PdZnSc4 (I41/amd), (112)-oriented surface
functional: ML-RPBE
adsorption energy of atomic oxygen at the GGA-RPBE level: -3.50 eV

PbSnO3/PbTiO3 on PbTiO3(001)
functional: an ML model of a dielectric-dependent hybrid + SOC
remark: this method failed a lab check
CBO (PbTiO3 − PbSnO3): -0.20 eV

VY/a-Al2O3
functional: ML-r2SCAN
remark: a learned potential made the glass; this method failed a lab check
Φ_m,eff: 3.35 eV

SrAlZrN3 (P21), N vacancy
functional: an ML model of the study of a defect (r2SCAN, against HSE06's band edges)
remark: further charges may be stable
defect formation energy E_f (E_F at midgap, most favorable chemical potentials): 0.67 eV

CaSeO3 (I-4)
functional: ML-r2SCAN+U
compression modulus: 49.7 GPa

Ra2BiNbO6 (Fm-3m)
functional: ML-r2SCAN
valence-band hole effective mass: 0.41 m_0

Ti5Pd3 (P4/mmm)
functional: ML-r2SCAN
predicted electronic band gap: 0.00 eV

Si2BP (I-42d), neutral vacant phosphorus site, μ_P at the P-rich limit
functional: ML-r2SCAN
formation energy E_f: 4.13 eV

Na5Pr4Si4O16F (I-4)
functional: ML-r2SCAN, quasi-harmonic to first order
r²SCAN orientation-averaged coefficient of linear thermal expansion at room temperature: 12.2 10⁻⁶/K

Hf2TaAl (C2)
functional: ML-r2SCAN
formation energy per atom: -0.19 eV atom⁻¹

a-Ge0.8Hf0.2O0.87N0.22 on a Ge substrate
functional: ML-r2SCAN with hybrid band edges
remark: a learned potential made the glass; this method failed a lab check
electron injection barrier: 1.48 eV

Sr2La6Ti4SiO21 (P-1), Sr on La's site, in the growth that favours it most
functional: ML-r2SCAN with HSE06 band edges
remark: further charges may be stable
defect formation energy with E_F halfway between the VBM and CBM: 0.03 eV